In place of calculations or measurements, all entries below give a machine-learned model's estimate of what the named method would yield. Some random noise has been added.

Entry for the Co adatom with Te occupying one Se site as its nearest neighbour in monolayer WSe2 (remark: all defects neutral): ML-predicted HSE06 pairwise binding energy = about 0.5 eV.
For one F atom in place of a host Te atom next to one Pt atom in an interstitial position in ZnTe, ML-predicted HSE06 gives the binding energy (energy released when two neutral defects form a neutral pair) as 0.9 eV.
Next is S occupying one As site paired with the Cl-on-As substitution at nearest-neighbour distance in InGaAs2 (P-4m2), where ML-predicted HSE06 puts the binding energy (separated minus paired, all defects neutral) at about 0.3 eV.
Our ML-predicted HSE06 estimate of the defect-pair binding energy (all species neutral, positive for attraction) for one Al atom in an interstitial position and an interstitial Mn atom on neighbouring sites in MoS2 (P63/mmc) is about 0.92 eV.
For the pair binding energy (neutral charge states, negative if unbound) for a single Nb interstitial next to the Cl_i defect in zinc-blende InP, the ML-predicted HSE06 value is 1.0 eV.
Our ML-predicted HSE06 estimate of the neutral binding energy (referenced to the two isolated neutral defects, positive if pairing is favoured) for a vacant Se site and a single Ti atom replacing W on neighbouring sites in monolayer WSe2 is 0.7 eV.
ML-predicted HSE06 binding energy (separated minus paired, all defects neutral) for H on the S sublattice as a nearest neighbour of an added W atom on top of the layer in monolayer WS2: 1.7 eV.
The table lists the ML-predicted HSE06 neutral binding energy (referenced to the two isolated neutral defects, positive if pairing is favoured) for the nearest-neighbour pair of the O vacancy and an extra vanadium atom between lattice sites in monoclinic HfO2 as about 1.4 eV.
As for the Be-on-Zn substitution adjacent to Pd substituting for Zn in ZnS, the pair binding energy (energy of the isolated neutral defects minus that of the neutral pair) with ML-predicted HSE06 comes out at 0.8 eV.
[ML-predicted HSE06] The pairwise binding energy for the nearest-neighbour configuration of the Be-on-La substitution and substitutional S on the O site in LaAlO3 (R-3c) (remark: all defects neutral) is 1.8 eV.
In ML-predicted HSE06, the pairwise binding energy associated with monolayer WS2 with one Sb atom in place of a host W atom sitting right next to the Zn-on-W substitution (remark: all defects neutral) is 1.5 eV.
Modelling interstitial H and a single Br atom replacing O on neighbouring sites in SiO2 (P3221) (remark: all defects neutral) with ML-predicted HSE06, one finds that the pair binding energy is about -0.4 eV.
